Machine-learning estimates, not calculations

TiGe₂ (001) [Fddd]/Ti₆O (0001) [P3̄1c] stack by estimated r²SCAN+rVV10 => work of separation 4.38 J/m²
SrCO₃ (101) [Pnma]/KBr (100) [Fm3̄m] stack by estimated r²SCAN+rVV10 => work of separation 0.28 J/m²
Rh (110) [Fm3̄m]/PbTi₃O₇ (001) [P2₁/m] stack by estimated r²SCAN+rVV10 (remark: this method failed a lab check: work of separation) => work of separation 1.69 J/m²
V₃S (110) [I4̄2m]/Pd₃S (001) [Cmcm] stack by estimated r²SCAN+rVV10 => work of separation 2.92 J/m²
Zr₅Te₆ (101̄0) [P3̄m1]/KErS₂ (0001) [R3̄m] stack by estimated r²SCAN+rVV10 (remark: this method failed a lab check: work of separation) => work of separation 0.34 J/m²
Ti₅Si₄ (101) [P4₁2₁2]/Pt₂Ge (101̄0) [P6̄2m] stack by estimated r²SCAN+rVV10 => work of separation 4.23 J/m²
P42/mnm MoO2(001) on Fm-3m Pd(111) by estimated r²SCAN+rVV10 => work of separation 2.24 J/m²
TiAl (101) on top of fluorite-type SrF₂ (111) by estimated r²SCAN+rVV10 (remark: this method failed a lab check: a work of adhesion's change between two substrates) => work of separation 0.49 J/m²
HfSi₂ (010) [Cmcm]/LaMg₂ (110) [Fd3̄m] stack by estimated r²SCAN+rVV10 => work of separation 2.48 J/m²
MoB₂ (101̄1) [R3̄m]/Na (110) [Im3̄m] stack by estimated r²SCAN+rVV10 => work of separation 1.86 J/m²
I4/mmm TiAl3(001) on Ibam Ti6Ge5(010) by estimated r²SCAN+rVV10 => work of separation 3.38 J/m²
WP₂ (021) [Cmc2₁]/CoSi₂ (111) [Fm3̄m] stack by estimated r²SCAN+rVV10 => work of separation 1.86 J/m²
I-42m Cu2CdGeSe4(001) on Fm-3m NiO(100) by estimated r²SCAN+rVV10 => work of separation 0.83 J/m²
P6/mmm LaZn5(11-21) on P4/mbm Nb3Si2(100) by estimated r²SCAN+rVV10 => work of separation 3.34 J/m²
SrNbO₃ (010) [Pnma]/ZrO₂ (100) [Pca2₁] stack by estimated r²SCAN+rVV10 (remark: this method failed a lab check: work of separation) => work of separation 1.46 J/m²
Ti₂O₃ (011̄2) [R3̄c]/DyH₂ (110) [Fm3̄m] stack by estimated r²SCAN+rVV10 => work of separation 1.78 J/m²
Pnma Ni3B(001) on I4/mcm BaTe2(112) by estimated r²SCAN+rVV10 (remark: this method failed a lab check: work of separation) => work of separation 1.97 J/m²
P21/m ZrTe3(001) on I41/a BaMoO4(001) by estimated r²SCAN+rVV10 (remark: this method failed a lab check: work of separation) => work of separation 0.29 J/m²
C (0001) [P6₃/mmc]/TmTl (111) [Pm3̄m] stack by estimated r²SCAN+rVV10 => work of separation 1.06 J/m²
P-6m2 TaN(10-10) on Pnma Ca2Ge(001) by estimated r²SCAN+rVV10 (remark: this method failed a lab check: work of separation) => work of separation 1.37 J/m²
BaSe (100) [Fm3̄m]/CdAs₂ (110) [I4₁22] stack by estimated r²SCAN+rVV10 => work of separation 0.77 J/m²
Pt₃Sn (111) on top of C (0001) (graphite type) by estimated r²SCAN+rVV10 (remark: this method failed its lab check) => work of separation 0.44 J/m²
ZnAs₂ (100) [P2₁/c]/Cu₃NbSe₄ (100) [P4̄3m] stack by estimated r²SCAN+rVV10 => work of separation 0.65 J/m²
Pm-3n Mo3Si(110) on Fm-3m ZrO2(111) by estimated r²SCAN+rVV10 (remark: this method failed a lab check: work of separation) => work of separation 1.67 J/m²
Hf (101̄0) [P6₃/mmc]/Zn (0001) [P6₃/mmc] stack by estimated r²SCAN+rVV10 => work of separation 2.87 J/m²
NbIr₃ (100) [Pm3̄m]/La₂O₂Se (011̄1) [P3̄m1] stack by estimated r²SCAN+rVV10 (remark: this method failed a lab check: work of separation) => work of separation 2.17 J/m²
NdZn (100) [Pm3̄m]/BaCu₂O₂ (001) [I4₁/amd] stack by estimated r²SCAN+rVV10 (remark: this method failed a lab check: work of separation) => work of separation 2.54 J/m²
Ta₂GaC (0001) [P6₃/mmc]/BaF₂ (111) [Fm3̄m] stack by estimated r²SCAN+rVV10 (remark: this method failed a lab check: work of separation) => work of separation 0.82 J/m²
Cu₃Sn (100) [Pmmn]/KLaTe₂ (0001) [R3̄m] stack by estimated r²SCAN+rVV10 (remark: this method failed a lab check: work of separation) => work of separation 0.33 J/m²
P42/mnm V8N(100) on P63/mmc Ta2GaC(0001) by estimated r²SCAN+rVV10 => work of separation 5.72 J/m²
Fe (110) [Im3̄m]/LaSeF (101̄0) [P6₃/mmc] stack by estimated r²SCAN+rVV10 (remark: this method failed a lab check: work of separation) => work of separation 0.62 J/m²
Pm-3m FeRh(110) on I41md NbP(101) by estimated r²SCAN+rVV10 => work of separation 3.57 J/m²